ML-DFT (r2SCAN) predicts that trigonal Bi₈Sn₄Cu₄SrBa [P-3, No. 147] has a modulus of elasticity in shear of 19.9 GPa.
ML-DFT (r2SCAN) predicts that monoclinic NiLa₄Si₅O₁₈ [Pm, No. 6] has a modulus of elasticity in shear of 31.1 GPa.
ML-DFT (r2SCAN) gives monoclinic Si₃Sn₂Ge₆ [C2/m, No. 12] a modulus of elasticity in shear of 44.6 GPa.
ML-DFT (r2SCAN) predicts that orthorhombic MoZn₂O₅ [P2₁2₁2₁, No. 19] has a modulus of elasticity in shear of 35.9 GPa.